Machine-learning estimates, not calculations

| Formula | System | Theory | Result |
|---|---|---|---|
| wurtzite GaN | 1NN complex of the As_N substitutional defect with an interstitial Ni atom | surrogate HSE06 | pair binding energy for a Fermi level at the valence band's top -0.02 eV |
| α-quartz SiO2 | As substituting for Si as a nearest neighbour of interstitial Cu | ML-HSE06 | reaction energy gain for As_Si(+1) + Cu_i(+2) → As_Si–Cu_i(+3) -2.2 eV |